Estimated by a model fitted to DFT

ML-r2SCAN+rVV10 run on Os(0001) on Bi2O3(010) (bismite structure) (remark: this method failed a lab check: a work of adhesion's change between two substrates) finished: W_sep = 1.12 J m⁻²
ML-r2SCAN+rVV10 run on Pm-3m TiTc(100) on Pm-3m NbO(100) finished: W_sep = 6.69 J m⁻²
ML-r2SCAN+rVV10 run on AgMg (110) on top of anti-CdI2-structured Nb2C (01−12) (remark: this method has passed no lab check, and failed one on pairs that react) finished: W_sep = 2.24 J m⁻²
ML-r2SCAN+rVV10 run on Ga (001) on a Sb2S3 (100) substrate (remark: this method failed a lab check: work of separation) finished: W_sep = 0.43 J m⁻²
ML-r2SCAN+rVV10 run on Im-3m Fe(110) on C2/m Ni3Sn4(20-1) finished: W_sep = 3.43 J m⁻²
ML-r2SCAN+rVV10 run on LaZn (111) on a monoclinic ZrO2 (110) substrate (remark: this method failed a lab check: work of separation) finished: W_sep = 1.55 J m⁻²
ML-r2SCAN+rVV10 run on Bi2Te2S (0001) on a Mg2Sn (111) substrate finished: W_sep = 0.49 J m⁻²
ML-r2SCAN+rVV10 run on ZrC (100) on a Si2CN4 (100) substrate (remark: this method failed a lab check: work of separation) finished: W_sep = 2.09 J m⁻²
ML-r2SCAN+rVV10 run on CuAu(101) on La2O3(0001) (A-type sesquioxide structure) (remark: this method failed a lab check: a work of adhesion's change between two substrates) finished: W_sep = 0.82 J m⁻²
ML-r2SCAN+rVV10 run on RuB2 (001) on a ZrSi2 (001) substrate finished: W_sep = 3.62 J m⁻²
ML-r2SCAN+rVV10 run on cubic TaN (100) on a FeRh (100) substrate finished: W_sep = 3.47 J m⁻²
ML-r2SCAN+rVV10 run on Cr2AlC (0001) on a Ba3SiO5 (110) substrate (remark: this method failed a lab check: work of separation) finished: W_sep = 1.67 J m⁻²
ML-r2SCAN+rVV10 run on V3Sb (111) on a CaF2 (111) substrate (remark: this method failed a lab check: work of separation) finished: W_sep = 1.52 J m⁻²
ML-r2SCAN+rVV10 run on YSe (100) on a Rb2O (100) substrate (remark: this method failed a lab check: work of separation) finished: W_sep = 0.23 J m⁻²
ML-r2SCAN+rVV10 run on Pnma NiGe(101) on R-3m RbSmO2(10-14) (remark: this method failed a lab check: work of separation) finished: W_sep = 1.29 J m⁻²
ML-r2SCAN+rVV10 run on In (110) on a HfO2 (010) (Pbca) substrate (remark: this method failed a lab check: work of separation) finished: W_sep = 0.76 J m⁻²
ML-r2SCAN+rVV10 run on Li (110) on a LaRhO3 (100) substrate (remark: this method failed a lab check: work of separation) finished: W_sep = 3.41 J m⁻²
ML-r2SCAN+rVV10 run on SrRuO3 (010) on a CoPt (100) substrate finished: W_sep = 3.6 J m⁻²
ML-r2SCAN+rVV10 run on Nb3Te (111) on a Tl2O (0001) substrate (remark: this method failed a lab check: work of separation) finished: W_sep = 1.34 J m⁻²
ML-r2SCAN+rVV10 run on YF3 (010) on a SiC (100) (F-43m) substrate finished: W_sep = 2.13 J m⁻²
ML-r2SCAN+rVV10 run on LiGa (111) on a Ta2AlC (0001) substrate finished: W_sep = 2.72 J m⁻²
ML-r2SCAN+rVV10 run on ThO2 (111) on a BaF2 (111) substrate finished: W_sep = 0.52 J m⁻²
ML-r2SCAN+rVV10 run on ZrMo2 (111) on a Si (110) substrate (remark: this method failed a lab check: work of separation) finished: W_sep = 4.28 J m⁻²
ML-r2SCAN+rVV10 run on P63/mmc Tl(0001) on P4/mmm TiAl(101) finished: W_sep = 1.67 J m⁻²